# Properties predicted by machine learning for materials that may not exist

At the ML-r2SCAN+rVV10 level, the zinc blende SnSi (210) surface shows a surface formation energy of 1.11 J m-2.
At the ML-r2SCAN level, the (101) surface of PbTi3O8 in C222 shows a surface formation energy of 0.79 J m-2.
According to ML-r2SCAN, the trigonal Sr$_{3}$Al$_{3}$Ge$_{2}$VO$_{14}$ (10$\bar{1}$0) surface in P321 has a surface formation energy of 1.10 J m-2.
According to ML-r2SCAN, the orthorhombic LiAlSiO$_{4}$ (010) surface in Pnma has a surface formation energy of 1.31 J m-2.
At the ML-r2SCAN level, the tetragonal MgZn$_{2}$F$_{6}$ (110) surface in P4$_{2}$/mnm shows a surface formation energy of 0.65 J m-2.
At the ML-r2SCAN level, the (001) surface of LiYGeO4 in P21/c shows a surface formation energy of 1.03 J m-2.
At the ML-r2SCAN level, a (131)-oriented surface of Mg3FeSnO6 in C2 shows a surface formation energy of 1.01 J m-2.
At the ML-r2SCAN level, the cubic CaPdGe$_{3}$ (110) surface in Pm$\bar{3}$n shows a surface formation energy of 0.67 J m-2.
According to ML-r2SCAN, the orthorhombic GaAl$_{4}$Sb$_{5}$ (010) surface in Imm2 has a surface formation energy of 0.61 J m-2.
According to ML-PBEsol, the monoclinic U$_{4}$Hf$_{5}$P$_{10}$ (11$\bar{2}$) surface in C2/m has a surface formation energy of 1.20 J m-2.
According to ML-r2SCAN+rVV10, the (021) surface of K2SrCdSb2 in Pmc21 has a surface formation energy of 0.52 J m-2.
According to ML-r2SCAN+rVV10, the monoclinic Mg$_{2}$SnGeP$_{4}$ (110) surface in Pc has a surface formation energy of 0.85 J m-2.
According to ML-r2SCAN, the (001) surface of Pu2Ti2O5Te2 in P21/m has a surface formation energy of 0.19 J m-2.
According to ML-r2SCAN, the monoclinic (H$_{3}$O)$_{2}$SO$_{4}$·6H$_{2}$O (010) surface in Cc has a surface formation energy of 0.27 J m-2.
According to ML-r2SCAN, the monoclinic La$_{3}$Rh (20$\bar{1}$) surface in P2$_{1}$/m has a surface formation energy of 0.69 J m-2.
At the ML-r2SCAN level, the (001) surface of OsO2 in P-421m shows a surface formation energy of 1.72 J m-2.
According to ML-r2SCAN+rVV10, the triclinic SrH$_{4}$As$_{2}$O$_{8}$ (100) surface in P$\bar{1}$ has a surface formation energy of 0.43 J m-2.
According to ML-r2SCAN+rVV10, the orthorhombic HgBeO$_{2}$ (011) surface in Immm has a surface formation energy of 0.54 J m-2.
At the ML-RPBE level, the tetragonal YTa$_{2}$Nb$_{6}$B$_{3}$ (110) surface in P4 shows a surface formation energy of 2.01 J m-2.
According to ML-r2SCAN, the tetragonal CaCoPH (100) surface in P4/nmm has a surface formation energy of 1.25 J m-2.
According to ML-r2SCAN+rVV10, the trigonal TbCuTe$_{2}$ (10$\bar{1}$3) surface in P3m1 has a surface formation energy of 0.53 J m-2.
At the ML-PBEsol level, the cubic Sc$_{4}$C$_{2}$As (210) surface in Fm$\bar{3}$m shows a surface formation energy of 1.46 J m-2.
According to ML-r2SCAN, the (010) surface of Sc12In11AsN24 in Pm has a surface formation energy of 1.27 J m-2.
At the ML-r2SCAN+rVV10 level, the (001) surface of LiSrIn4 in Cmcm shows a surface formation energy of 0.76 J m-2.
According to ML-r2SCAN+rVV10, the (011) surface of Sr2GeTe2O2 in P21/m has a surface formation energy of 0.50 J m-2.
At the ML-r2SCAN level, the orthorhombic MgCdSeTe (100) surface in Pna2$_{1}$ shows a surface formation energy of 0.33 J m-2.
According to ML-r2SCAN, the hexagonal SbN (0001) surface in P6$_{3}$mc has a surface formation energy of 0.03 J m-2.
At the ML-r2SCAN+rVV10 level, the monoclinic RhBi$_{2}$ (010) surface shows a surface formation energy of 1.04 J m-2.
According to ML-r2SCAN+rVV10, the monoclinic SmScS$_{2}$ (511) surface in C2/c has a surface formation energy of 0.87 J m-2.
At the ML-r2SCAN+rVV10 level, the tetragonal CdTe$_{2}$As$_{2}$ (112) surface in I4$_{1}$/amd shows a surface formation energy of 0.34 J m-2.
At the ML-r2SCAN level, the (201) surface of Cs2Mg2FeH8 in Pbam shows a surface formation energy of 0.32 J m-2.
According to ML-r2SCAN+rVV10, the (120) surface of S2Cl2 in Aea2 has a surface formation energy of 0.13 J m-2.